Estimates for ideal, clean interfaces

compound	theory	remark	W$_{sep}$ [J/m2]
Pnma NiSi(001)/Pm$\bar{3}$m HfRu(100) interface	ML-predicted r²SCAN+rVV10	-	4.4
Pm-3m HoRh(110) on Fd-3m CoAl2O4(110)	ML-predicted r²SCAN+rVV10	this method failed a lab check: work of separation	2.56
Pm$\bar{3}$m MgAg(111)/Fm$\bar{3}$m LuN(100) interface	ML-predicted r²SCAN+rVV10	this method failed a lab check: work of separation	1.38
I4/mcm Ta2Ni(101) on I4/mcm CuAl2(110)	ML-predicted r²SCAN+rVV10	-	4.1
Pm$\bar{3}$m LiTl(100)/R$\bar{3}$m MgAl$_{2}$Se$_{4}$(0001) interface	ML-predicted r²SCAN+rVV10	this method failed a lab check: work of separation	0.53
Pa$\bar{3}$ CuS$_{2}$(100)/P4/nmm ThOTe(001) interface	ML-predicted r²SCAN+rVV10	this method failed a lab check: work of separation	0.55
Pm$\bar{3}$m TmIn$_{3}$(110)/P4mm BaTiO$_{3}$(110) interface	ML-predicted r²SCAN+rVV10	this method failed a lab check: work of separation	1.42
Cmcm Fe$_{3}$Al$_{2}$Si$_{4}$(010)/Pnma TiSi(001) interface	ML-predicted r²SCAN+rVV10	-	2.56
Imma BaPbO$_{3}$(110)/Pn$\bar{3}$m Cu$_{2}$O(111) interface	ML-predicted r²SCAN+rVV10	-	1.56
Cmc21 Sr2Nb2O7(010) on Pnma CaZrO3(100)	ML-predicted r²SCAN+rVV10	-	1.17
Fm-3m TaC(100) on Pbcn FeAl3Si2(100)	ML-predicted r²SCAN+rVV10	-	1.69
Pm-3n Nb3Au(110) on Cmcm NbB(001)	ML-predicted r²SCAN+rVV10	-	4.79